Surrogate-model predictions

* tantalum monoboride (010) deposited on platinum diselenide (0001): ML-predicted r²SCAN+rVV10 work of separation 2.9 J m-2
* palladium(111) deposited on iridium(110): ML-predicted r²SCAN+rVV10 work of separation 4.4 J m-2
* nickel(110) deposited on silica(100) [P41212]: ML-predicted r²SCAN+rVV10 (remark: this method failed a lab check: work of separation) work of separation 2.5 J m-2
* Nb2Se3(10-1) deposited on CuAu3(110): ML-predicted r²SCAN+rVV10 work of separation 1.1 J m-2
* thorium mononitride (100) deposited on IrGe(011): ML-predicted r²SCAN+rVV10 work of separation 2.8 J m-2
* VNi3(112) deposited on barium fluoride (111): ML-predicted r²SCAN+rVV10 (remark: this method failed a lab check: work of separation) work of separation 0.8 J m-2
* I4/mmm TiGa3(101) on R-3 Mo3Te4(01-12): ML-predicted r²SCAN+rVV10 work of separation 1.4 J m-2
* dizirconium silicide (001) deposited on tungsten disulfide (0001): ML-predicted r²SCAN+rVV10 (remark: this method failed a lab check: work of separation) work of separation 1.7 J m-2
* F-43m GaN(110) on Fd-3m Si(100): ML-predicted r²SCAN+rVV10 work of separation 2.4 J m-2
* ThIr5(0001) deposited on SrN2O6(111): ML-predicted r²SCAN+rVV10 (remark: this method failed a lab check: work of separation) work of separation 0.9 J m-2
* P63/mmc ScTe(10-10) on P6/mmm MgB2(10-11): ML-predicted r²SCAN+rVV10 work of separation 1 J m-2
* dimolybdenum nitride (100) deposited on hafnium(10-10): ML-predicted r²SCAN+rVV10 work of separation 4.2 J m-2
* Sr4As2O(001) deposited on indium oxyfluoride (011): ML-predicted r²SCAN+rVV10 work of separation 1.6 J m-2
* Pnma TiB(001) on P43212 ZnP2(001): ML-predicted r²SCAN+rVV10 (remark: this method failed a lab check: work of separation) work of separation 2.2 J m-2
* tellurium dioxide (110) deposited on bismuth dioxide (111): ML-predicted r²SCAN+rVV10 work of separation 0.9 J m-2
* TiIr3(100) deposited on body-centered cubic tungsten(111): ML-predicted r²SCAN+rVV10 work of separation 5.6 J m-2
* gallium(010)/Al-terminated Ti2AlN(0001) interface: ML-predicted r²SCAN+rVV10 (remark: this method has passed no lab check, and failed one on pairs that react) work of separation 2 J m-2
* β-Co(111) deposited on copper aluminum disulfide (101): ML-predicted r²SCAN+rVV10 (remark: this method failed a lab check: work of separation) work of separation 1.6 J m-2
* trinickel diselenide (10-11) deposited on BaMoO3(100): ML-predicted r²SCAN+rVV10 work of separation 1.4 J m-2
* C2/m Nb2Se(001) on Im-3m Li(100): ML-predicted r²SCAN+rVV10 work of separation 1.2 J m-2
* Pm-3n Mo3Ge(100) on P21/c TaON(100): ML-predicted r²SCAN+rVV10 (remark: this method failed a lab check: work of separation) work of separation 2.4 J m-2
* Pm-3n W(111) on I41md NbAs(101): ML-predicted r²SCAN+rVV10 work of separation 4.6 J m-2
* Pd4Se(100) deposited on magnesium heptaboride (001): ML-predicted r²SCAN+rVV10 (remark: this method failed a lab check: work of separation) work of separation 3.9 J m-2
* I41md TaAs(001) on P21/m TaSe3(001): ML-predicted r²SCAN+rVV10 work of separation 2.5 J m-2